O6 V2 Zn1 in Amm2 | ML-r2SCAN meta-GGA | birefringence: 0.335